Estimates for ideal, clean interfaces

compound  theory  remark  result
ZrNi$_{3}$(10$\bar{1}$1) on top of YCuS$_{2}$(100)  ML-r2SCAN+rVV10  this method failed a lab check: work of separation  work of separation per unit area 2.09 J/m2
Lu(10$\bar{1}$0) on top of Al(100)  ML-r2SCAN+rVV10  -  work of separation per unit area 2.85 J/m2
Ag(110) on top of Bi$_{12}$SiO$_{20}$(110)  ML-r2SCAN+rVV10  this method failed a lab check: work of separation  work of separation per unit area 0.86 J/m2
SiTe$_{2}$(01$\bar{1}$1) on top of BiO$_{2}$(100)  ML-r2SCAN+rVV10  this method failed a lab check: work of separation  work of separation per unit area 0.21 J/m2
bcc W(110) on top of NaYS$_{2}$(10$\bar{1}$4)  ML-r2SCAN+rVV10  this method failed a lab check: work of separation  work of separation per unit area 1.3 J/m2
hexagonal Co(10$\bar{1}$1) on top of Ta$_{5}$N$_{6}$(0001)  ML-r2SCAN+rVV10  -  work of separation per unit area 2.96 J/m2
Ni$_{3}$Sn$_{4}$(100) on top of LaBO$_{3}$(101)  ML-r2SCAN+rVV10  this method failed a lab check: work of separation  work of separation per unit area 0.96 J/m2
P21/c La2Si2O7(011) on Fd-3m Si(100)  ML-r2SCAN+rVV10  -  work of separation per unit area 0.96 J/m2
CrO$_{2}$(110) on top of Y$_{2}$C(0001)  ML-r2SCAN+rVV10  -  work of separation per unit area 4.77 J/m2
Pd$_{4}$Se(100) on top of BaAg$_{5}$(0001)  ML-r2SCAN+rVV10  -  work of separation per unit area 2.88 J/m2
orthorhombic SrZrO$_{3}$(001) on top of TlBr(110)  ML-r2SCAN+rVV10  -  work of separation per unit area 0.83 J/m2
HoRh(111) on top of YGe(001)  ML-r2SCAN+rVV10  -  work of separation per unit area 2.74 J/m2
Gd$_{2}$BiO$_{2}$(101) on top of InSe(0001) (P6$_{3}$/mmc)  ML-r2SCAN+rVV10  this method failed a lab check: work of separation  work of separation per unit area 0.64 J/m2
Mo$_{2}$B(001) on top of CoPt(001)  ML-r2SCAN+rVV10  -  work of separation per unit area 5.68 J/m2
Pnnm CrB4(100) on R-3m Bi4Se3(0001)  ML-r2SCAN+rVV10  -  work of separation per unit area 2.11 J/m2
TaS$_{2}$(0001) on top of TiSe(10$\bar{1}$0)  ML-r2SCAN+rVV10  -  work of separation per unit area 0.4 J/m2
Hf$_{3}$Ge(110) on top of TiRu(110)  ML-r2SCAN+rVV10  -  work of separation per unit area 4.39 J/m2
YZn(111) on top of PtSe$_{2}$(0001)  ML-r2SCAN+rVV10  -  work of separation per unit area 2.41 J/m2
Pm-3m NiAl(111) on Fm-3m CaS(100)  ML-r2SCAN+rVV10  this method failed a lab check: work of separation  work of separation per unit area 1.09 J/m2
Pd$_{2}$B(110) on top of La$_{2}$BiO$_{2}$(101)  ML-r2SCAN+rVV10  -  work of separation per unit area 1.66 J/m2
TiAl(101) on VSi-ended V3Si(001) (A15 structure)  ML-r2SCAN+rVV10  this method has passed no lab check, and failed one on pairs that react  interface separation energy 4.18 J/m2
P4/mmm FePt(101) on P-3m1 Pr2O2S(0001)  ML-r2SCAN+rVV10  this method failed a lab check: work of separation  work of separation per unit area 1.33 J/m2
GaP(110) on top of PbTi$_{3}$O$_{7}$(100)  ML-r2SCAN+rVV10  -  work of separation per unit area 0.91 J/m2
ZnF$_{2}$(110) on top of cubic CdSe(110)  ML-r2SCAN+rVV10  -  work of separation per unit area 0.36 J/m2
Ba$_{2}$ZrO$_{4}$(001) on top of LaN(100)  ML-r2SCAN+rVV10  -  work of separation per unit area 0.55 J/m2
cubic C(111) on top of OsSb$_{2}$(010)  ML-r2SCAN+rVV10  -  work of separation per unit area 3.1 J/m2
I4/m Ti5Se4(100) on I4/mcm Mo5Si3(101)  ML-r2SCAN+rVV10  -  work of separation per unit area 1.75 J/m2
Y$_{3}$Ge$_{5}$(010) on top of TiAl$_{3}$(001)  ML-r2SCAN+rVV10  -  work of separation per unit area 2.54 J/m2
LaPb$_{3}$(100) on top of ZnV$_{2}$O$_{6}$(10$\bar{1}$)  ML-r2SCAN+rVV10  this method failed a lab check: work of separation  work of separation per unit area 1.68 J/m2
Co$_{2}$Si(001) on top of HfSe$_{2}$(0001)  ML-r2SCAN+rVV10  this method failed a lab check: work of separation  work of separation per unit area 0.81 J/m2
I41md TaAs(103) on P4/mmm CoPt(101)  ML-r2SCAN+rVV10  -  work of separation per unit area 2.8 J/m2
Pt$_{3}$Ge$_{2}$(001) on top of ScRh$_{3}$(100)  ML-r2SCAN+rVV10  -  work of separation per unit area 3.62 J/m2